HfSe2 in P-3m1, O on Se's site, in the growth that favours it most / ML-r²SCAN+rVV10 with HSE06 band edges (remark: further charges may be stable) / defect formation enthalpy with the Fermi energy at midgap: 0.61 eV
Ti₄InC₂ in Cmcm, orthorhombic, point defect v(C) (q = 0), μ_C at the C-rich limit / ML-r²SCAN / formation energy E_f: 2.77 eV
Ge₃Al₂ in P4₂/mnm, tetragonal / ML-r²SCAN / incompressibility: 66 GPa
Sr₃Hf₂ZrP₆O₂₄ in C2/c, monoclinic / ML-r²SCAN / shear modulus of elasticity: 43.6 GPa
CaMn₃Cu₂ in P4̄m2, tetragonal / ML-r²SCAN / room-temperature resistivity: 45.1 micro-ohm cm
Li2ThAs2 in I4 / ML-r²SCAN / formation energy: -1.16 eV per atom
a-SiAsSe (atomic ratio Si:As:Se = 23:37:40) / an ML model of a learned potential / density (d): 3.59 g/cc
C₁₄H₁₄INO in P2₁, monoclinic / ML-r²SCAN+rVV10 / shear modulus of elasticity: 4.82 GPa
Sr₆Sc₂Al₃N₉ in R3m, rhombohedral, (112̄6) face / ML-r²SCAN / ionization potential: 2.33 eV
NaLiBeS₂ in P3m1, trigonal, (011̄3) face / ML-r²SCAN+rVV10 / surface formation energy: 0.52 J m⁻²
C2/m TaTe2(20-1) on R-3m BaTiF6(11-20) / ML-r²SCAN+rVV10 with HSE06 band edges (remark: this method failed a lab check) / n-type Schottky barrier: 1.07 eV
CaNi₃(CO₃)₄ in R32, rhombohedral / ML-r²SCAN+U / me*: 8.3 m0
AgAl3P2Se2 in P-4m2 / ML-r²SCAN / incompressibility: 73 GPa
Zr₂Ta₆TiMn₂₄Nb₃ in P312, trigonal / ML-r²SCAN / formation energy: -0.03 eV per atom
K₃GdF₆ in P2₁/c, monoclinic / ML-HSE06 / electronic dielectric constant: 1.90
Li (110)/TaGe₂ (0001) interface, fit 3 / ML-r²SCAN+rVV10 (remark: this method failed a lab check) / interfacial work of separation: 2.05 J m⁻²
amorphous As42Se25In33 / ML-r²SCAN+rVV10 (remark: a learned potential made the glass) / mass per unit volume: 5.68 g/cc
Al₄V₂O₁₁ in P321, trigonal, point defect Ru(V), at the chemical potential limit most favorable to the defect / ML-r²SCAN with HSE06 band edges (remark: further charges may be stable) / defect formation enthalpy with the Fermi energy at midgap: 1.88 eV
CsGdOSe in P63mc / ML-r²SCAN+rVV10 / me*: 0.62 m0
Ca₈Bi₁₂P₁₅S₅ in I4/mmm, tetragonal / ML-r²SCAN+rVV10 / formation energy: -0.74 eV per atom
Au2Hf2O5 in P4/mbm, (113) surface / an ML model of the study of adsorption in HSE06+D4 (starting from r²SCAN's structures) / ΔE_ads(OH) at the HSE06-D4 level: 0.45 eV
La₆Ag₅Sb in Immm, orthorhombic / ML-r²SCAN / shear modulus of elasticity: 16.3 GPa
PtGeSe in P2₁3, cubic, (100) face, from the bulk band edges / ML-r²SCAN / ionization potential: 5.52 eV
single-layer PtSe₂ contacted by TiTe₂ / ML-r²SCAN+rVV10 / unrelaxed work of adhesion: 0.28 J m⁻²
HPdBrCl in Cc / ML-HSEsol / electronic dielectric constant: 6.77
In₀.₃₇₅Al₀.₁₈₇₅Ga₀.₄₃₇₅As–Al₀.₅Ga₀.₅As₀.₇₅Sb₀.₂₅ heterointerface on GaAs(110) / ML-HSE06+SOC (remark: this method failed a lab check) / Ev(first layer) - Ev(second layer): -0.10 eV
La₀.₅Bi₀.₅Al₀.₇₅Sc₀.₂₅O₃–LaSc₀.₂₅Al₀.₇₅O₃ heterointerface on SrSnO₃(001) / an ML model of a dielectric-dependent hybrid+SOC (remark: this method failed a lab check) / Ec(second layer) - Ec(first layer): 1.48 eV
Na2PrIO6 in P1, at 300 K / ML-r²SCAN / phonon thermal conductivity of the isotopically pure crystal: 2.18 W/m·K
a-PbAsS (atomic ratio Pb:As:S = 19:24:57) / ML-HSE06 (remark: a learned potential made the glass) / predicted Eg (without band tails): 2.19 eV
Pb (111) on La₂SiO₅ (100) / ML-r²SCAN+rVV10 (remark: this method failed a lab check) / interfacial work of separation: 0.58 J m⁻²
ordered Sr₀.₅Ca₀.₅O₂ in C2/m, monoclinic / ML-HSE06 / electronic dielectric constant: 2.96
La₃Hf₆Ga₁₁Re₃Ir in Cm, monoclinic / ML-PBEsol+SOC / room-temperature resistivity: 125 micro-ohm cm